Rough figures, taken from calculations and perturbed at random.

As for tetragonal AgAlS₂(101) with a tetragonal Cu₂ZnSiTe₄(001) overlayer, the work of separation with approximate r2SCAN+rVV10 comes out at 0.84 J/m².
Next is Sc on Si's site next to vanadium (V, which isn't a vacancy) on Si's site in 4H-SiC (P63mc), where approximate r2SCAN meta-GGA puts the transition level above valence band (0/-1) at 1.3 eV.
Method: approximate r2SCAN+rVV10 with HSE06 band edges; property: conduction offset (film less substrate); structure: cubic Ag₃PO₄(110)/cubic ZnGa₂O₄(110); value: -2.07 eV.
Approximate HSE06 hybrid DFT | Na on Cd's site next to interstitial H in zinc-blende CdTe (F-43m) | binding energy (positive if they attract) (between neutral defects) | 2.3 eV
According to approximate HSE06 hybrid DFT, the binding energy (positive if they attract) (between neutral defects) for W replacing Hf complexed with Sr replacing Hf in HfZrO₄ (HZO) (Pc, No. 7, ordered alloy structure) equals about 4.7 eV.
What does approximate r2SCAN meta-GGA give for the activation energy of diffusion of Nb-vacancy-assisted migration of Nb-site Ru in Nb (niobium)? 4.91 eV.
In approximate r2SCAN meta-GGA, the segregation energy (from the interior of Ge) associated with the Ge/Si(110) heterojunction with Mg on an interfacial Ge or Si site (at a coverage of 0.8 × 10¹⁴ atoms cm⁻²) is 0.1 eV.
For reference, the approximate r2SCAN meta-GGA solute-vacancy binding energy (positive if they attract) for Mo-vacancy-assisted migration of Mo-site Ni in Mo (molybdenum) is 0.21 eV.
The approximate HSE06 hybrid DFT result for the transition level above valence band (0/-2) of Al replacing Zr complexed with Al replacing Zr in HfZrO₄ (HZO) (Pc, No. 7, ordered alloy structure) (remark: the host may rearrange around Al_Zr–Al_Zr(0)) is 1.4 eV.
For Bi₂Se₃/WSe₂ bilayer (remark: unreliable, as it has next to no gap; this method failed a lab check: barrier for holes), the approximate r2SCAN+rVV10 with HSE06 band edges hole barrier from the lower sheet into the upper is 0.87 eV.
Approximate HSE06 + spin-orbit coupling puts the electron barrier from the first layer into the second for a CdSSe (Se content 62.5%)/InAlAs (In content 81.25%) heterostructure (substrate: InAs(110)) (remark: this method failed a lab check: barrier for electrons) at about -0.3 eV.
For SnS2 on ZrSSe (remark: this method failed a lab check: barrier for holes), the hole barrier from the lower sheet into the upper expected from approximate r2SCAN+rVV10 with HSE06 band edges is about 1.2 eV.
Entry for Hg0.5Zn0.125Mg0.375S0.375Se0.5Te0.125/Zn0.125Cd0.5625Mg0.3125S0.5Se0.5 on InP(001): approximate HSE06 + spin-orbit coupling electron barrier from the first layer into the second = about 0.74 eV.
